Estimates for ideal, clean interfaces

Pm-3m TmIn3(100) on Fm-3m Pt(111) | estimated r2SCAN+rVV10 | work of separation: 3.95 J m-2
I41md TaP(001) on P63/mmc Ti3Al(20-21) | estimated r2SCAN+rVV10 | work of separation: 4.65 J m-2
Fd-3m ZrMo2(110) on I-42d AgAlTe2(110) | estimated r2SCAN+rVV10 (remark: this method failed a lab check: work of separation) | work of separation: 2.44 J m-2
Pm-3m ScRh3(100) on Fm-3m Xe(100) | estimated r2SCAN+rVV10 (remark: this method failed a lab check: work of separation) | work of separation: 0.31 J m-2
Cmcm Hf3AlN(001) on Im-3m Nb(110) | estimated r2SCAN+rVV10 | work of separation: 3.64 J m-2
P6/mmm SrPd5(10-10) on F-43m SiC(100) | estimated r2SCAN+rVV10 (remark: this method failed a lab check: work of separation) | work of separation: 4.77 J m-2
Fm-3m NdSe(100) on P63/mmc Sr(10-10) | estimated r2SCAN+rVV10 | work of separation: 0.78 J m-2
hexagonal Zn (0001)/cubic LuNiSb (110) interface | estimated r2SCAN+rVV10 (remark: this method failed a lab check: work of separation) | work of separation: 1.63 J m-2
fcc Au (110)/InSe (0001) (P6̄m2) interface | estimated r2SCAN+rVV10 (remark: this method failed a lab check: work of separation) | work of separation: 0.64 J m-2
bcc Ta (110)/monoclinic LaTaO₄ (001) interface | estimated r2SCAN+rVV10 (remark: this method failed a lab check: work of separation) | work of separation: 1.5 J m-2
tetragonal Pd₄Se (110)/L12 VRh₃ (100) interface | estimated r2SCAN+rVV10 | work of separation: 4.58 J m-2
hexagonal Zn (0001)/cubic HfN (100) interface | estimated r2SCAN+rVV10 | work of separation: 1.77 J m-2